Output of a DFT surrogate for known or invented materials (not simulated directly).

Hf2PtSb3 (P4mm)
functional: ML-r2SCAN
C12: 101 GPa

Al2C2Mg2S (R-3m)
functional: ML-r2SCAN
polaronic binding energy of a conduction electron: 55 meV

Ag2InZn (Fm-3m), neutral Zn vacancy defect (Vac(Zn)), Zn-rich
functional: ML-r2SCAN
E_f (unrelaxed): 0.441 eV

Co6SrY12 (Im-3)
functional: ML-r2SCAN
C_abs/V of a small sphere in water (700–1350 nm): 5.33 μm²/μm³